## Im-3m Ta(100) on Cmcm V2B3(111)
ML-r2SCAN+rVV10 results
remark: this method failed a lab check
separation work: 4.79 J/m²

## Y3PdAl3Si2 (space group P-62m)
ML-r2SCAN results
predicted energy band gap: 0.00 eV

## Pt2Pd2Rh (space group No. 166)
ML-r2SCAN, quasi-harmonic to first order results
r²SCAN orientation-averaged coefficient of linear thermal expansion at 300 K: 10.4 10⁻⁶/K

## UNa4O5 (space group No. 2)
ML-r2SCAN results
shear elastic modulus: 36.6 GPa

## Au5Pd7Al2Mg5 (space group No. 71)
ML-r2SCAN results
plasma frequency: 5.58 eV

## MgS (space group No. 186), migration of the S vacancy, ion charge: -2, path: the easiest
ML-r2SCAN on a learned potential's paths results
activation barrier for hopping: 1.31 eV

## BaIrGa5 (space group P4/mmm)
ML-PBEsol + SOC results
resistivity ρ at 300 K: 31.0 μΩ·cm

## amorphous Ga0.73Ta0.27O1.265N0.336
ML-r2SCAN results
remark: a learned potential made the glass
formation energy per atom (ΔE_f): -2.10 eV/atom

## Pt2Ir5Ag5Y5 (space group No. 55)
ML-r2SCAN results
shear elastic modulus: 54 GPa

## Cu(111)/BaSnF6(11-20) interface
ML-r2SCAN+rVV10 with HSE06 band edges results
remark: this method failed a lab check
electron injection barrier: 1.17 eV

## Sn (space group Im-3m), dilute Ca solute
ML-r2SCAN results
ΔH_sol (elemental solute reference): -1.23 eV

## YGd3F12 (space group No. 59)
ML-r2SCAN results
hole mass: 9.6 m_0

## Mo(110) in contact with YSi(111)
ML-r2SCAN+rVV10 results
remark: this method failed a lab check
ideal work of separation (W_sep): 3.33 J/m²

## Ni2Zn (space group No. 63), (310) surface plane
ML-r2SCAN results
electron work function: 4.71 eV

## Ru2La4Ca (space group No. 11)
ML-r2SCAN results
formation energy: -0.21 eV/atom

## YDy3N4 (space group No. 194), Si-for-N substitution
ML-HSE06 results
remark: further charges may be stable; 4f levels left out
acceptor ionization energy (-1/0): 1.08 eV

## Sr3Al2As4 (space group C2/c), Li on Sr's site, in the growth that favours it most
ML-r2SCAN+rVV10 with HSE06 band edges results
remark: further charges may be stable
formation energy for E_F in the middle of the band gap: 0.17 eV

## Pb7Sn8Ti7Cs4O46 (space group No. 2), T = 300 K
ML-r2SCAN results
phonon thermal conductivity of the isotopically pure crystal: 2.94 W/(m K)

## WIn2TlF8 (space group No. 12)
ML-r2SCAN+U results
predicted energy band gap: 0.53 eV

## amorphous Si7Sb42Se51
ML-r2SCAN results
remark: a learned potential made the glass
dielectric constant κ (static): 22.1

## amorphous Sc52Ba24B24 oxynitride with 22% N
ML-r2SCAN+rVV10 results
remark: a learned potential made the glass
modulus of elasticity: 77 GPa

## Ge3SiSe8 (space group Cmmm), interstitial Cu
an ML model of the study of a defect (r2SCAN, against HSE06's band edges) results
remark: further charges may be stable
mid-gap defect formation energy in the most favourable chemical-potential limit: 0.30 eV

## interface of In0.1875Ga0.8125As0.6875Sb0.3125 with InP on a (110) InP substrate
ML-HSE06 + SOC results
remark: this method failed a lab check
band offset CBM(InP) − CBM(In0.1875Ga0.8125As0.6875Sb0.3125): 0.08 eV

## H2SeO4 (space group No. 14)
ML-HSE06 results
predicted energy band gap: 5.70 eV

## amorphous 84.4ZrO2·15.6Ta2O5
ML-r2SCAN+rVV10 results
remark: a learned potential made the glass
formation energy per atom (E_form): -3.48 eV/atom

## Pr5As4Te (space group No. 71)
ML-r2SCAN results
K_0: 71 GPa

## Ga4O11Ta2 (space group No. 2), neutral missing O atom, under oxygen-rich conditions
ML-r2SCAN results
defect formation energy: 4.22 eV

## Lu2MnTiO6 (space group P21/c)
ML-r2SCAN+U and HSE06 results
static k value: 28.2

## Zn7Lu2K2O11 (space group No. 146)
ML-r2SCAN results
formation energy: -2.09 eV/atom

## InCa6Sb4I3 (space group No. 119)
ML-G0W0 with spin-orbit coupling results
predicted energy band gap: 1.51 eV

## amorphous 63.9TeO2·21.1Nb2O5·15Al2O3
ML-r2SCAN+rVV10 results
remark: a learned potential made the glass
formation energy per atom (E_form): -2.11 eV/atom

## Sn15Cu5Co12Mn (space group No. 123)
ML-r2SCAN results
shear elastic modulus: 54 GPa